Properties predicted by machine learning for possibly hypothetical materials (not simulated directly):

## Au3Pt on amorphous Al2O3
ML-r²SCAN results
remark: a learned potential made the glass; this method failed a lab check
effective work function: 5.19 eV

## a-Al2O3/crystalline Re3TiC4 interface
ML-r²SCAN results
remark: a learned potential made the glass; this method failed a lab check
effective work function: 4.32 eV

## a-HfO2/Au3Ga interface, with 4.5 O/nm² at the interface
ML-r²SCAN results
remark: a learned potential made the glass; this method failed a lab check
effective work function: 5.32 eV

## InZr on amorphous ZrO2
ML-r²SCAN results
remark: a learned potential made the glass; this method failed a lab check
effective work function: 3.77 eV

## a-Al2O3/crystalline ScZrN2 interface, with 7 O/nm² at the interface
ML-r²SCAN results
remark: a learned potential made the glass; this method failed a lab check
effective work function: 4.59 eV

## a-HfO2/Tl3Rh interface
ML-r²SCAN results
remark: a learned potential made the glass; this method failed a lab check
effective work function: 3.89 eV

## a-Al2O3/crystalline Ni3TaTi4 interface
ML-r²SCAN results
remark: a learned potential made the glass; this method failed a lab check
effective work function: 3.87 eV

## crystalline AgRu on amorphous HfO2 with 2 O/nm² between them
ML-r²SCAN results
remark: a learned potential made the glass; this method failed a lab check
effective work function: 4.82 eV

## a-Al2O3/crystalline Ru3Pt interface
ML-r²SCAN results
remark: a learned potential made the glass; this method failed a lab check
effective work function: 5.09 eV

## a-Al2O3/crystalline MoRe interface
ML-r²SCAN results
remark: a learned potential made the glass; this method failed a lab check
effective work function: 4.44 eV

## a-ZrO2/largely disordered Rh3Fe interface
ML-r²SCAN results
remark: a learned potential made the glass; this method failed a lab check
effective work function: 4.66 eV

## a-HfO2/GaTi interface
ML-r²SCAN results
remark: a learned potential made the glass; this method failed a lab check
effective work function: 3.78 eV

## Ir3Si on amorphous ZrO2
ML-r²SCAN results
remark: a learned potential made the glass; this method failed a lab check
effective work function: 4.66 eV

## largely disordered TiZr on amorphous ZrO2
ML-r²SCAN results
remark: a learned potential made the glass; this method failed a lab check
effective work function: 3.61 eV

## Hf3Ag on amorphous HfSiO4
ML-r²SCAN results
remark: a learned potential made the glass; this method failed a lab check
effective work function: 3.90 eV

## a-Al2O3/Re3Fe interface
ML-r²SCAN results
remark: a learned potential made the glass; this method failed a lab check
effective work function: 4.29 eV